Machine-learning estimates, not calculations

## HfW2(100) with a Pd3Sn(100) overlayer
ML-predicted r2SCAN+rVV10 results
W_sep: 5.01 J m⁻²

## SiC(111)B [F-43m] with a cubic ZrO2(111) overlayer
ML-predicted r2SCAN+rVV10 results
W_sep: 2.19 J m⁻²

## P6/mmm MgB2(10-11) on Pm-3m ScRh3(110)
ML-predicted r2SCAN+rVV10 results
W_sep: 3.88 J m⁻²

## hexagonal Co(0001) with a PaAs(100) overlayer
ML-predicted r2SCAN+rVV10 results
W_sep: 3.79 J m⁻²

## Sn(101) with a Nb4AlC3(0001) overlayer
ML-predicted r2SCAN+rVV10 results
W_sep: 3.12 J m⁻²

## CuZn(110)/O-ended PdCoO2(0001) stack
ML-predicted r2SCAN+rVV10 results
remark: this method has passed no lab check, and failed one on pairs that react
W_sep: 3 J m⁻²

## Ti3Se4(10-10) with a TiN(100) overlayer
ML-predicted r2SCAN+rVV10 results
W_sep: 1.37 J m⁻²

## Co2MnSi(111) with a Ga(001) overlayer
ML-predicted r2SCAN+rVV10 results
W_sep: 3.59 J m⁻²

## Fm-3m ThN(111) on Pnma Nb2C(201)
ML-predicted r2SCAN+rVV10 results
W_sep: 3.39 J m⁻²

## Ti(0001)/quartz-type SiO2(0001) stack
ML-predicted r2SCAN+rVV10 results
remark: this method failed a lab check: a work of adhesion's change between two substrates
W_sep: 0.44 J m⁻²

## Cd(0001) with a Cu3Au(100) overlayer
ML-predicted r2SCAN+rVV10 results
W_sep: 2.34 J m⁻²

## V3Si(111) with a hexagonal C(0001) overlayer
ML-predicted r2SCAN+rVV10 results
W_sep: 1.46 J m⁻²

## Lu2Ti2O7(110) with a Ta3Al2C(110) overlayer
ML-predicted r2SCAN+rVV10 results
remark: this method failed a lab check: work of separation
W_sep: 1.88 J m⁻²

## Mg2Sn(111) with a ZrNi3(0001) overlayer
ML-predicted r2SCAN+rVV10 results
remark: this method failed a lab check: work of separation
W_sep: 2.17 J m⁻²

## K2SnCl6(111) with a V3Sn(111) overlayer
ML-predicted r2SCAN+rVV10 results
remark: this method failed a lab check: work of separation
W_sep: 1.89 J m⁻²

## TiO2(101) [I4_1/amd] with a CaGeN2(110) overlayer
ML-predicted r2SCAN+rVV10 results
W_sep: 1.06 J m⁻²

## Rh(001) on YAlO3(001) (orthorhombic perovskite structure)
ML-predicted r2SCAN+rVV10 results
remark: this method failed a lab check: a work of adhesion's change between two substrates
W_sep: 1.81 J m⁻²

## PdCoO2(01-12) with a Na(110) overlayer
ML-predicted r2SCAN+rVV10 results
W_sep: 1.51 J m⁻²

## P21/c TaON(100) on I-42d CuBS2(101)
ML-predicted r2SCAN+rVV10 results
W_sep: 0.77 J m⁻²

## Ba2TiO4(001) with an AlTi4N3(0001) overlayer
ML-predicted r2SCAN+rVV10 results
remark: this method failed a lab check: work of separation
W_sep: 1.27 J m⁻²

## BaZnF4(010) with a NbB(111) overlayer
ML-predicted r2SCAN+rVV10 results
remark: this method failed a lab check: work of separation
W_sep: 1 J m⁻²

## Ir3Si4(100) with a TiSi2(010) [Cmcm] overlayer
ML-predicted r2SCAN+rVV10 results
W_sep: 3.45 J m⁻²

## I4/mcm Zr2Si(001) on Fm-3m Co2FeAl(100)
ML-predicted r2SCAN+rVV10 results
W_sep: 5.16 J m⁻²

## RbLaSe2(10-14) with a SnO2(110) overlayer
ML-predicted r2SCAN+rVV10 results
W_sep: 0.82 J m⁻²

## WC(11-20) with a V3B2(201) overlayer
ML-predicted r2SCAN+rVV10 results
W_sep: 4.98 J m⁻²

## MnGa(001) with a RuO2(101) overlayer
ML-predicted r2SCAN+rVV10 results
W_sep: 4.11 J m⁻²

## P63/mmc Mo2GaC(0001) on Fm-3m K2Pt(111)
ML-predicted r2SCAN+rVV10 results
remark: this method failed a lab check: work of separation
W_sep: 1.87 J m⁻²

## HfW2(111) with a Cu3Au(110) overlayer
ML-predicted r2SCAN+rVV10 results
W_sep: 4.33 J m⁻²

## Be(0001) with a MoC(10-10) overlayer
ML-predicted r2SCAN+rVV10 results
W_sep: 4.52 J m⁻²

## InSe(0001) [P6_3/mmc] with a cubic CdS(111)A overlayer
ML-predicted r2SCAN+rVV10 results
W_sep: 0.34 J m⁻²

## F-43m TiCoSb(100) on I4/mmm Ba2SnO4(001)
ML-predicted r2SCAN+rVV10 results
W_sep: 1.29 J m⁻²

## RuSi(110) with a TaTe4(110) overlayer
ML-predicted r2SCAN+rVV10 results
remark: this method failed a lab check: work of separation
W_sep: 1.43 J m⁻²